Estimates from a network trained on simulations for real and hypothetical materials

According to ML-r²SCAN+rVV10, a-SnO2-GeO2-Ga2O3 (24 mol% GeO2 and 9.3 mol% Ga2O3, balance SnO2) (remark: a learned potential made the glass) has a Young's modulus E of 114 GPa. At the ML-r²SCAN+rVV10 level, a-Ge89Ni11 (remark: a learned potential made the glass) shows a Young's modulus E of 76 GPa. At the ML-r²SCAN+rVV10 level, a-S19Sb24Te57 (remark: a learned potential made the glass) shows a Young's modulus E of 20.4 GPa. At the ML-r2SCAN level, amorphous Ta34Y39N27 (remark: a learned potential made the glass; the modulus is about 15% above a fully relaxed glass's) shows a Young's modulus E of 101 GPa. According to ML-r²SCAN+rVV10, a-In0.59Zn0.3Sn0.11O1.405 (remark: a learned potential made the glass) has a Young's modulus E of 108 GPa. At the ML-r²SCAN+rVV10 level, a-Ge0.83Ti0.17O2 (remark: a learned potential made the glass) shows a Young's modulus E of 46.2 GPa. According to ML-r²SCAN+rVV10, a-Nb2O5-PbO-Ga2O3-SiO2 (25.5 mol% Nb2O5, 20.4 mol% Ga2O3 and 8.8 mol% SiO2, balance PbO) (remark: a learned potential made the glass) has a Young's modulus E of 51.3 GPa. According to ML-r²SCAN+rVV10, a-B52H34O5Si9 (1.690 g/cm3) (remark: a learned potential made the glass) has a Young's modulus E of 76 GPa.